Output of a DFT surrogate for materials that may not exist (not first-principles results).

## ordered PtSe₀.₅S₀.₅ (#115)
ML-DFT-r2SCAN results
volume: 20 Å³/atom

## NaMgSi3N5 (P21)
ML-DFT-r2SCAN results
density: 3.1 g/cm³

## Ge₂V₃SbCa₆O₂₄ (#1)
ML-r2SCAN+U results
distance to the next valence band of its spin: 0.05 eV

## SnCs₄Sb₂S₈ (#72), 300 K
ML-r2SCAN+rVV10 results
isochoric heat capacity: 1.2 MJ/(m³ K)

## Nb₂V₂GaSi₂W (#63)
ML-DFT-r2SCAN results
states at the Fermi level: 0.52 per eV per atom

## Pd₃Bi₂Cu₂Mn₂Sr₄ (#164)
ML-DFT-r2SCAN results
lowest plasmon: 11 eV

## Pu6Ta4MoSe8S8 (Pmm2)
ML-DFT-r2SCAN results
permittivity at 633 nm (ε1): 10

## Mn2Pd4GaSn (R-3m)
ML-DFT-r2SCAN results
interband ε2 (1 eV): 15